formula & method & energy per unit interface area [J/m^2] \\
\hline
TiNi2Ga/6H-SiC(0001) Schottky junction & ML-r²SCAN & 1.73 \\
YPb3/6H-SiC(0001) Schottky junction & ML-r²SCAN & 1.30 \\
tungsten/zinc oxide (10-10) Schottky junction & ML-r²SCAN & 1.60 \\
ZrW2/silicon(111) Schottky junction & ML-r²SCAN & -0.06 \\
dysprosium/boron arsenide (001) Schottky junction & ML-r²SCAN & -1.89 \\
PtZn/AlGaAs2(001) Schottky junction & ML-r²SCAN & 0.73 \\
zirconium trialuminide/aluminum nitride (10-10) Schottky junction & ML-r²SCAN & 2.12 \\
VRh/indium phosphide (001) Schottky junction & ML-r²SCAN & -0.07 \\